Surrogate-model predictions

cubic Ti3AlC(100) grown on cubic Pb(110)
functional: ML-predicted r2SCAN+rVV10
work of separation: 1.8 J/m²

tetragonal Zr3Te(100) grown on orthorhombic NiB(110)
functional: ML-predicted r2SCAN+rVV10
work of separation: 3.9 J/m²

La(001) deposited on TiSi2(111) (C54 type)
functional: ML-predicted r2SCAN+rVV10
remark: this method has passed no lab check, and failed one on pairs that react
work of separation: 2.6 J/m²

cubic RhSi(110) grown on orthorhombic GdScO3(001)
functional: ML-predicted r2SCAN+rVV10
remark: this method failed a lab check: work of separation
work of separation: 1.7 J/m²

cubic ScNiSb(110) grown on cubic LiAlSi(110)
functional: ML-predicted r2SCAN+rVV10
work of separation: 2.3 J/m²

cubic ScPt3(111) grown on cubic ThRh3(100)
functional: ML-predicted r2SCAN+rVV10
work of separation: 4 J/m²

hexagonal CoSn(10-10) grown on tetragonal AgGaSe2(101)
functional: ML-predicted r2SCAN+rVV10
remark: this method failed a lab check: work of separation
work of separation: 1.5 J/m²

cubic TmAu(111) grown on hexagonal Ti2AlN(0001)
functional: ML-predicted r2SCAN+rVV10
work of separation: 3.2 J/m²